Machine-learning estimates, not calculations

## 3C-SiC (F-43m), Au-on-Si substitution with the O-on-C substitution as its nearest neighbour
surrogate HSE06 results
charge-neutral pair binding energy: 5.11 eV

## baddeleyite-type HfO2, Te_O-Zr_Hf pair
ML-predicted HSE06 results
complex binding energy, Te_O(-2) + Zr_Hf(0) → Te_O–Zr_Hf(-2): 0.55 eV